{"formula": "amorphous Si62Ga34Hf4 oxide", "xc": "ML-r2SCAN with HSE06's shift", "remark": "a learned potential made the glass; this method failed a lab check", "estimated E_Tauc [eV]": 5.07}
{"formula": "a-C85Si10H5 (ρ = 2.542 g/cm³)", "xc": "ML-r2SCAN+rVV10", "remark": "a learned potential made the glass", "elastic modulus (E) [GPa]": 304}
{"formula": "FePd3Au", "sg": "No. 174", "xc": "ML-r2SCAN", "room-temperature resistivity [micro-ohm cm]": 6.6}
{"formula": "ScPO4", "sg": "No. 141", "case": "H interstitial (H(i))", "xc": "an ML model of the study of a defect (r2SCAN, against HSE06's band edges)", "remark": "further charges may be stable", "ΔHf of the defect at EF = E_VBM + Eg/2 in its most favorable growth limit [eV]": 1.67}
{"formula": "a-Ga7Ge9Te25Se59 (at.%)", "xc": "an ML model of a learned potential", "mass density [g/cm3]": 4.66}
{"formula": "ZnMo2O7", "sg": "P21", "case": "Sb on Mo's site", "xc": "ML-DD-RSH-CAM", "remark": "further charges may be stable", "donor level (+/0) above Ev [eV]": 3.36}
{"formula": "Hg2S2O7", "sg": "No. 2", "case": "(010) surface", "xc": "ML-r2SCAN", "surface energy σ [J/m²]": 0.17}
{"formula": "amorphous Ge0.8Al0.2O1.9 on 4H-SiC", "xc": "ML-r2SCAN with hybrid band edges", "remark": "a learned potential made the glass; this method failed a lab check", "conduction band step from 4H-SiC to Ge0.8Al0.2O1.9 [eV]": 0.13}
{"formula": "Sr16ThTi15O48", "sg": "No. 2", "xc": "ML-r2SCAN0", "estimated VBM–CBM gap [eV]": 4.64}
{"formula": "a-Si0.78B0.22O1.672N0.145", "xc": "ML-r2SCAN+rVV10", "remark": "a learned potential made the glass", "ΔE_form [eV atom⁻¹]": -2.70}
{"formula": "TiSn2O6", "sg": "No. 58", "xc": "ML-r2SCAN", "electronic contribution to the dielectric constant from r2SCAN": 4.76}
{"formula": "Ca7CdZn8O16", "sg": "No. 8", "case": "(010) surface", "xc": "ML-r2SCAN", "ionization potential [eV]": 4.96}